Values estimated by a neural network for known or invented materials (not simulated directly)

When Mg5Se4S (space group Immm) is calculated with ML-r²SCAN+rVV10, the hole mass is 0.73 m₀.

When a (101) slab of K₉BiP₄S₁₆ (space group P2₁2₁2) is calculated with ML-r²SCAN+rVV10, the valence band maximum below the vacuum level is 4.55 eV.

When a β-Al₀.₅In₀.₂₅Ga₁.₂₅O₃/β-AlGa₀.₅In₀.₅O₃ heterostructure, coherently strained to (010)-oriented β-Ga₂O₃ is calculated with an ML model of a dielectric-dependent hybrid+SOC (remark: this method failed a lab check), the VBO (β-Al₀.₅In₀.₂₅Ga₁.₂₅O₃ − β-AlIn₀.₅Ga₀.₅O₃) is 0.14 eV.

We ran ML-r2SCAN meta-GGA on ThFe₂P₂ (space group P3₂21) and found that its plasma frequency is 1.10 eV.

When a cubic LaMg₂ (110)/cubic HfO₂ (111) junction is calculated with ML-r²SCAN+rVV10 (remark: this method failed a lab check), the interfacial work of separation is 1.24 J/m2.

We ran ML-HSE06+SOC on a Hg₀.₃₁₂₅Zn₀.₆₈₇₅S₀.₃₁₂₅Se₀.₆₈₇₅/Ge heterostructure, coherently strained to (001)-oriented Al₀.₇₅Ga₀.₂₅Sb (remark: this method failed a lab check) and found that its CBO (Ge − Hg₀.₃₁₂₅Zn₀.₆₈₇₅S₀.₃₁₂₅Se₀.₆₈₇₅) is -0.12 eV.

We ran ML-r2SCAN meta-GGA on TiNbRuCo (space group F-43m) and found that its plasma frequency is 3.36 eV.

We ran ML-r²SCAN+rVV10 on Ge–Te–S glass (27 at.% Ge, 34 at.% Te and 39 at.% S) (remark: a learned potential made the glass) and found that its density is 4.05 g/cm3.

We ran ML-r2SCAN meta-GGA on Sr₂Ag(BO₃)₂ (space group C2/m) and found that its m_e* is 1.31 m₀.

We ran ML-r²SCAN+D3 on TeSe glass (atomic ratio Te:Se = 50:50) (remark: a learned potential made the glass) and found that its formation energy per atom (ΔE_f) is 0.06 eV atom⁻¹.

When Sr₃Pd₂P₃ (space group P6̄2m) is calculated with ML-r2SCAN meta-GGA, the formation energy from the elements is -1.05 eV atom⁻¹.

When Hf5CoSiPd8 (space group Cmmm) is calculated with ML-r2SCAN meta-GGA, the elastic shear modulus is 57 GPa.

When Nb3Au2 on AlGaN2(0001) is calculated with ML-r2SCAN meta-GGA, the areal energy density of the interface is 0.99 J/m2.

When amorphous Hf79Lu11Ti10 oxide is calculated with ML-r²SCAN+rVV10 (remark: a learned potential made the glass), the formation energy per atom (E_form) is -3.70 eV atom⁻¹.

When a fcc Ni (100)/cubic SiGe (110) junction is calculated with ML-r²SCAN+rVV10 (remark: this method failed a lab check), the interfacial work of separation is 4.03 J/m2.

When a film of Ta₅Sb₄ on SiGe (110) is calculated with ML-r2SCAN meta-GGA, the areal energy density of the interface is 1.01 J/m2.